1. sulfur in tantalum at 550 K: ML-r²SCAN free energy of segregation to grain boundaries -2.3 eV
2. phosphorus in titanium at 900 K: ML-r²SCAN free energy of segregation to grain boundaries -0.7 eV
3. boron in rhodium at 500 K: ML-r²SCAN free energy of segregation to grain boundaries -1.2 eV
4. rhodium in copper at 850 K: ML-r²SCAN free energy of segregation to grain boundaries -0.1 eV
5. nitrogen in platinum at 600 K: ML-r²SCAN free energy of segregation to grain boundaries -0.4 eV
6. beryllium in nickel at 700 K: ML-r²SCAN free energy of segregation to grain boundaries -0.4 eV
7. nitrogen in gold at 700 K: ML-r²SCAN free energy of segregation to grain boundaries -0.3 eV
8. Sn in Cu at 800 K: ML-r²SCAN free energy of segregation to grain boundaries -0.6 eV